# Neural-network predictions (not first-principles results)

Calculations on NbO4Sc [P21/m, monoclinic] with ML-r2SCAN+rVV10 yield a bulk modulus K of 161 GPa.
Calculations on a (311)-oriented Nb2PdRu surface [Fm-3m, cubic] with ML-r2SCAN yield a workfunction of 4.01 eV.
Calculations on a neutral Ga-site vacancy in GaLaPt11 [C2/m, monoclinic] (gallium chemical potential at its upper limit) with ML-r2SCAN yield a formation energy E_f of 2.43 eV.
With ML-r2SCAN+rVV10, we obtain for amorphous Nb0.84Zr0.16Ox (remark: a learned potential made the glass) a Young's modulus of elasticity of 74 GPa.
Calculations on amorphous BiScOx (Bi:Sc = 54:46) with ML-r2SCAN+rVV10 (remark: a learned potential made the glass) yield a density ρ of 6.79 g/cc.
Calculations on Cr2NiSi3Zn2 [P3, trigonal] with ML-r2SCAN yield an elastic shear modulus of 73 GPa.
Calculations on a (101)-oriented Co5Mg2Ni surface [Pbam, orthorhombic] with ML-r2SCAN yield a workfunction of 3.91 eV.
With ML-r2SCAN+rVV10, we obtain for AsH5NO6V [Pca21, orthorhombic] a hole effective mass of 9.9 m_0.
Calculations on amorphous Si90La10 oxynitride with 14% N with an ML model of a learned potential yield a density ρ of 2.79 g/cc.
With ML-HSE06+SOC, we obtain for the junction between Cd0.125Zn0.875O and Al0.25Ga0.75N, coherently strained to (0001)-oriented GaN (remark: this method failed a lab check) a CBO (Al0.25Ga0.75N relative to Cd0.125Zn0.875O) of 0.98 eV.
Calculations on In12H18Sb4Se2 [C2/c] with ML-HSE06 yield an estimated band gap of 0.60 eV.
With ML-r2SCAN with HSE06 band edges, we obtain for the Zr–AlGaN2 (10-10) interface (remark: this method failed a lab check) a Φ_Bn of 1.55 eV.
With ML-r2SCAN, we obtain for LaP2 [Cc, monoclinic] (remark: without LO-TO splitting) a highest phonon wavenumber at q = 0 (without LO–TO splitting) of 424 cm^-1.
With ML-r2SCAN+rVV10, we obtain for amorphous Hf0.61La0.26Al0.13Ox (remark: a learned potential made the glass) a density ρ of 7.88 g/cc.
Calculations on Ag2WSe4 in bilayer form with ML-r2SCAN+rVV10 (remark: this method failed a lab check) yield an ideal work of separation of 0.275 J/m2.
Calculations on the IrRe/a-SiO2 interface with ML-r2SCAN (remark: a learned potential made the glass; this method failed a lab check) yield a metal gate effective work function of 4.63 eV.
Calculations on Cl interstitial migration in Cl3OTa [P63/m, hexagonal] (ion charge: 2, path: the easiest) with ML-HSE06 on a learned potential's paths yield a diffusion energy barrier of 0.53 eV.
With ML-HSE06, we obtain for As7CrO32V8 [C2, monoclinic] an estimated band gap of 2.67 eV.
With ML-r2SCAN, we obtain for CaCd7S8Se8Zn8 [P1, triclinic] a bulk modulus K of 60 GPa.
Calculations on F at an interstitial site in Al4C4Si [P63mc, hexagonal] with an ML model of the study of a defect (r2SCAN, against HSE06's band edges) (remark: further charges may be stable) yield an energy of formation of the defect with the Fermi energy at the gap centre, in the growth limit that favours it of 3.40 eV.
With ML-r2SCAN+rVV10, we obtain for amorphous Ta76Hf13Zr11 oxide (remark: a learned potential made the glass) a formation energy of -3.17 eV atom⁻¹.
With ML-r2SCAN, we obtain for a (010)-oriented Ga9Sc2Sr3 surface [Immm, orthorhombic] a surface formation energy of 0.87 J/m2.
With ML-HSE06+SOC, we obtain for Si0.75Ge0.25/Si0.65625Ge0.34375 on Si0.6875Ge0.3125(001) (remark: this method failed a lab check) a CBO (Si0.65625Ge0.34375 relative to Si0.75Ge0.25) of 0.08 eV.
Calculations on amorphous zirconium aluminum barium oxynitride (Zr0.54Al0.36Ba0.1O1.008N0.474) with ML-r2SCAN with HSE06's shift (remark: a learned potential made the glass; this method failed a lab check) yield an estimated Tauc-plot optical bandgap of 3.59 eV.
Calculations on the (-212) surface of CoBiF6 [P-1] (from the bulk band edges) with ML-HSE06 yield an ionisation energy of 9.19 eV.
Calculations on I8Sn3Sr [R-3m, rhombohedral] (temperature: 300) with ML-r2SCAN+rVV10 yield a r2SCAN-BTE orientationally averaged lattice thermal conductivity at 300 K in the isotopically pure limit of 0.62 W m-1 K-1.
Calculations on a native O interstitial in Al3GaO6 [P-1, triclinic] with ML-HSE06 (remark: further charges may be stable) yield a (−/0) level relative to the valence band maximum of 3.06 eV.
With ML-PBEsol, we obtain for Hf2NiSb [P21/m, monoclinic] an elastic shear modulus of 66 GPa.
Calculations on antisite Os on the Rb sublattice in F8OsRb [P4/nmm, tetragonal] (in the growth limit that most favours this defect) with ML-r2SCAN with HSE06 band edges (remark: further charges may be stable) yield a formation energy with the Fermi level at midgap of 3.41 eV.
With ML-r2SCAN, we obtain for Zr-doped Ti at 600 K a free energy of grain boundary segregation of -0.16 eV.
With ML-r2SCAN+rVV10 with HSE06 band edges, we obtain for hexagonal VP (10-10) on top of tetragonal Si3Ge (210) [diamond structure (310)] (remark: this method failed a lab check) a Φ_Bn of 0.48 eV.
Calculations on Co2NbSb2Sc [Pmn21, orthorhombic] (T/K = 300) with ML-r2SCAN yield an isotopically pure lattice thermal conductivity of 13.8 W m-1 K-1.